{"compound": "Ca2NaIO6", "space_group": "P21/c, monoclinic", "system": "neutral vacant oxygen site (Va_O), oxygen chemical potential at its upper limit", "method": "ML-DFT (r2SCAN)", "formation energy E_f [eV]": 2.6}
{"compound": "a-Cu62Al14P24 (at.%)", "method": "ML-DFT (r2SCAN)", "remark": "a learned potential made the glass", "dens. [g/cm³]": 6.1}